{"formula": "Sr3InCuGeS7", "sg": "Pmn21", "xc": "ML-DFT (r2SCAN)", "K0 [GPa]": 46.0}
{"formula": "BaHgCd2S4", "sg": "I-42m", "case": "(102) surface plane", "xc": "ML-r²SCAN+rVV10", "E_surf [J m⁻²]": 0.54}
{"formula": "Au(111) on top of InP(111)A, coincidence cell 2", "xc": "ML-r²SCAN+rVV10 with HSE06 band edges", "remark": "this method failed a lab check", "n-type Schottky barrier [eV]": 0.66}
{"formula": "amorphous Zn72Si22Mo6 oxide", "xc": "ML-DFT (r2SCAN)", "remark": "a learned potential made the glass", "zero-frequency dielectric constant": 10.8}
{"formula": "amorphous 29.7Ga2O3·15.2La2O3·29SiO2·26.1ZnO", "xc": "ML-r²SCAN+rVV10", "remark": "a learned potential made the glass", "mass density [g/cm^3]": 4.93}
{"formula": "MgSe", "sg": "P42/mnm", "xc": "ML-DFT (r2SCAN)", "electronic contribution to the dielectric constant": 4.04}
{"formula": "CrCu4Ga", "sg": "F-43m", "xc": "ML-DFT (r2SCAN)", "shear modulus μ [GPa]": 54}
{"formula": "β-Ga1.5Al0.5O3/β-Al1.25In0.5Ga0.25O3 heterojunction, strained to β-Ga2O3 (−201)", "xc": "an ML model of a dielectric-dependent hybrid + spin-orbit coupling", "remark": "this method failed a lab check", "hole barrier from β-Al0.5Ga1.5O3 into β-Al1.25In0.5Ga0.25O3 [eV]": -0.13}
{"formula": "Hf3PtN", "sg": "Pm", "xc": "ML-DFT (r2SCAN)", "mean linear CTE at room temperature [×10⁻⁶ K⁻¹]": 7.1}
{"formula": "Co2CuSnGe", "sg": "P-6m2", "xc": "ML-DFT (r2SCAN)", "bulk resistivity at room temperature [μΩ·cm]": 15.6}
{"formula": "N4Ti3O12", "sg": "R-3", "case": "paired N-on-Ti and Ti-on-N antisites, charge: 0", "xc": "ML-DFT (r2SCAN)", "formation energy of a pair of neighbouring anti-site defects [eV]": 4.20}
{"formula": "YNi4P12", "sg": "Im-3", "case": "v(Ni)[0], μ_Ni at the Ni-rich limit", "xc": "ML-DFT (r2SCAN)", "E_f [eV]": 1.99}
{"formula": "BiScO3/SrSn0.25Hf0.75O3 heterojunction, strained to CaZrO3 (001)", "xc": "an ML model of a dielectric-dependent hybrid + spin-orbit coupling", "remark": "this method failed a lab check", "hole barrier from BiScO3 into SrHf0.75Sn0.25O3 [eV]": 1.37}
{"formula": "Hf(10-10)–1L h-BN interface", "xc": "ML-r²SCAN+rVV10", "rigid work of separation [J m⁻²]": 1.31}
{"formula": "TaCu3Mo2F18", "sg": "I-4m2", "case": "v(Ta)[0], μ_Ta at the Ta-rich limit", "xc": "ML-r²SCAN+U", "E_f [eV]": 11.77}
{"formula": "Fe9Hg2Ge3Sb4", "sg": "Immm", "xc": "ML-hybrid DFT (HSE06)", "predicted energy band gap [eV]": 0.00}
{"formula": "silver containing dissolved mercury at 400 kelvin", "xc": "ML-DFT (r2SCAN)", "free energy of solute segregation to grain boundaries [eV]": -0.15}
{"formula": "LaY2In6", "sg": "R3m", "case": "(11-20) surface plane", "xc": "ML-DFT (r2SCAN)", "electron work function [eV]": 4.05}
{"formula": "Sr2CaNi9", "sg": "R-3m", "xc": "ML-DFT (r2SCAN)", "K0 [GPa]": 104}
{"formula": "Zn34Si2Ge2Te17S17", "sg": "Pmm2", "xc": "ML-hybrid DFT (HSE06)", "predicted energy band gap [eV]": 1.40}
{"formula": "ZnAlAsSe", "sg": "R3m", "case": "I(Se)", "xc": "an ML model of the study of a defect (r²SCAN, against HSE06's band edges)", "remark": "further charges may be stable", "defect formation energy for a midgap Fermi level, minimized over the allowed atomic chemical potentials [eV]": 0.95}
{"formula": "In0.1875Al0.125Ga0.6875As0.125P0.875/Al0.5In0.5P heterojunction, strained to GaAs (001)", "xc": "ML-HSE06 + spin-orbit coupling", "remark": "this method failed a lab check", "electron barrier from In0.1875Al0.125Ga0.6875As0.125P0.875 into In0.5Al0.5P [eV]": -0.08}
{"formula": "Sr(ClO4)2", "sg": "P31c", "xc": "ML-DFT (r2SCAN)", "remark": "without LO-TO splitting", "highest phonon wavenumber at q = 0 (without LO–TO splitting) [cm⁻¹]": 1225}
{"formula": "Zr2Sc3Tl2Si3Te7", "sg": "C2/m", "xc": "ML-r²SCAN+rVV10", "formation energy [eV/atom]": -0.93}
{"formula": "CsNa2CrO4", "sg": "I-42m", "case": "(102) surface plane, from the bulk band edges", "xc": "ML-r²SCAN+U", "VBM depth below vacuum [eV]": 2.82}
{"formula": "amorphous 45TiO2·21SrO·20SiO2·14MgO", "xc": "ML-r²SCAN+rVV10", "remark": "a learned potential made the glass", "mass density [g/cm^3]": 3.65}
{"formula": "Cd2SiS4", "sg": "I-42m", "case": "Mg(i), at the allowed chemical potentials that minimize its formation energy", "xc": "ML-r²SCAN with HSE06 band edges", "remark": "further charges may be stable", "formation energy (EF = Eg/2) [eV]": 1.26}
{"formula": "amorphous 57.3SnO2·18.9Ga2O3·20.7ZnO·3P2O5", "xc": "ML-r²SCAN+rVV10", "remark": "a learned potential made the glass", "energy of formation [eV/atom]": -1.85}
{"formula": "RhAsP", "sg": "P21/c", "xc": "ML-hybrid DFT (HSE06)", "predicted energy band gap [eV]": 0.85}
{"formula": "NbZr2Co4Ge4", "sg": "Immm", "xc": "ML-DFT (r2SCAN)", "free-carrier plasma frequency [eV]": 1.84}
{"formula": "AgPrS2", "sg": "C2/c", "xc": "ML-HSE06, on the structure from r²SCAN+rVV10", "electronic contribution to the relative permittivity at the HSE06 level": 6.57}
{"formula": "Cs4K2BiP", "sg": "P-6m2", "xc": "ML-hybrid DFT (HSE06)", "predicted energy band gap [eV]": 0.49}